Output of a DFT surrogate for possibly hypothetical materials (not first-principles results)

Q: What does ML-r²SCAN0 give for Cs2 Hf3 O8 [P2₁/m]?
A: The static relative permittivity is 9.4.

Task: estimate the ML-r2SCAN meta-GGA result for Rb3SiSn2H6 [C2].
Answer: static relative permittivity 8.0

Task: estimate the ML-r2SCAN meta-GGA result for K1 O2 Pr1 [I4₁/amd].
Answer: static relative permittivity 17.8

Task: estimate the ML-r²SCAN and r²SCAN+rVV10 result for Cs2 Pb2 Se1 Te2 [C2/m].
Answer: static relative permittivity 20.2

Task: estimate the ML-r²SCAN0 result for B1 Ge1 Nd1 O5 [P2₁/c].
Answer: static relative permittivity 9.8

Q: What does ML-r2SCAN meta-GGA give for Ba2 O6 Sr1 [I4/mmm]?
A: The static relative permittivity is 19.8.

Q: What does ML-r²SCAN+U and HSE06 give for VO(SO₄)·6H₂O [P1̄]?
A: The static relative permittivity is 5.17.

Q: What does ML-r²SCAN and r²SCAN+rVV10 give for Be6 Rb1 Rh1 S1 Se10 Zn3 [P1̄]?
A: The static relative permittivity is 9.6.

Q: What does ML-r2SCAN meta-GGA give for Cd4 Cl3 F21 Zn8 [C2]?
A: The static relative permittivity is 8.2.

Q: What does ML-r²SCANh give for ordered Hg₀.₂₅Cd₀.₅Zn₀.₂₅O [P1]?
A: The static relative permittivity is 11.7.

Task: estimate the ML-r2SCAN meta-GGA result for Ge3 N4 [Fd3̄m].
Answer: static relative permittivity 14.7

Q: What does ML-r²SCAN+U and HSE06 give for O3 Sn1 Zn1 [R3̄]?
A: The static relative permittivity is 13.2.